Estimates only: a machine-learned model predicted what each named method would give, and no value below is a calculation or measurement. Some random noise has been added.

Based on estimated DFT (r2SCAN), the relaxed film-substrate work of separation for the K (110)/MoC (10-11) junction incorporating a sheet density of 1.4e15 Zr atoms per cm² (remark: not checked against measurements) is estimated at 0.66 J m⁻².
The estimated DFT (r2SCAN) work of separation after relaxation for Co (0001) on CaF2 (111) with Ti at a dose of 9.2e14 cm^-2 trapped beneath the film (remark: not checked against measurements) is about 0.93 J m⁻².
This section concerns an overlayer of Sn (100) on ε-TaN-structured TaN (10-11) with 1.2e15 atoms/cm² of Mg at the buried interface (remark: not checked against measurements), whose relaxed work of separation in estimated DFT (r2SCAN) is 1.3 J m⁻².
In the estimated r2SCAN+rVV10 description of Ag (001) bonded to Nb2O5 (111) with an amount of B equivalent to 1.08 ML in between (remark: this method failed a lab check: a work of adhesion's change between two substrates), the relaxed work of separation (cost per unit area of detaching the film, with the impurity on the more favourable face) is 1.2 J m⁻².
For rutile-structured TiO2 (101) coated with Co (0001), with a sheet density of 1.1e15 Mn atoms per cm² at the boundary (remark: not checked against measurements), the estimated DFT (r2SCAN) relaxed work of adhesion is 1.9 J m⁻².
The estimated r2SCAN+rVV10 value of the interfacial work of separation (both surfaces relaxed, impurity retained by the one that binds it more strongly) for the Au (111)-on-MgWO4 (010) interface carrying O impurities at 9.5e14 cm⁻² (remark: this method failed a lab check: a work of adhesion's change between two substrates) is 0.3 J m⁻².
As for the interface between Mo (110) and polar orthorhombic hafnia-structured ZrO2 (210) containing 1.2e15 atoms/cm² of C (remark: this method failed a lab check: a work of adhesion's change between two substrates), the relaxed work of adhesion with estimated r2SCAN+rVV10 comes out at 1.85 J m⁻².
According to estimated DFT (r2SCAN), the relaxed work of adhesion for the Ta (110)/MoSi2 (001) boundary decorated with F at a dose of 6.5e14 cm^-2 (remark: not checked against measurements) equals about 0.8 J m⁻².
If estimated r2SCAN+rVV10 is used for an interface holding Zr at a coverage of 0.17 ML between W (110) and Sr-ended SrVO3 (001) (remark: this method has passed no lab check, and failed one on pairs that react), the resulting work of separation (relaxed separated slabs minus the joined interface, per unit area, with the impurity on its preferred side) is 1.2 J m⁻².
Here the work of separation after relaxation for Ta (110) on corundum-structured Al2O3 (11-20) with N at a dose of 4.2e14 cm^-2 trapped beneath the film (remark: not checked against measurements) is given by estimated DFT (r2SCAN) as 2.0 J m⁻².
For the work of separation after relaxation of the Fe (110)/NaCl (110) interface after the addition of 1/2 ML of Si (remark: not checked against measurements), estimated DFT (r2SCAN) yields 0.1 J m⁻².
We consider Ag (111) on TaN-ended Ta2N (-12-11) with an amount of F equivalent to 0.60 ML between them (remark: this method has passed no lab check, and failed one on pairs that react), for which the estimated r2SCAN+rVV10 work of separation (relaxed, with the impurity staying on whichever surface gives the lower energy) is 0.6 J m⁻².
What does estimated r2SCAN+rVV10 give for the relaxed work of separation of Bi (0001)/La2O3 (0001) with 5.8e14 B atoms per square centimetre between film and substrate (remark: this method failed a lab check: a work of adhesion's change between two substrates)? 0.4 J m⁻².
The estimated r2SCAN+rVV10 number for the relaxed adhesion energy (work per area to split the interface, minimized over which surface keeps the impurity) of the CoAl (110)/MoB2 (10-14) interface with 14.3 atoms/nm² of Cl (remark: this method has passed no lab check, and failed one on pairs that react) is 2.4 J m⁻².
For a layer of Sb (0001) on a substrate of NiSi (111) with O at a dose of 9.7e14 cm^-2 sandwiched between them (remark: not checked against measurements), the relaxed adhesion energy (work per area to split the interface, minimized over which surface keeps the impurity) expected from estimated DFT (r2SCAN) is about 0.2 J m⁻².
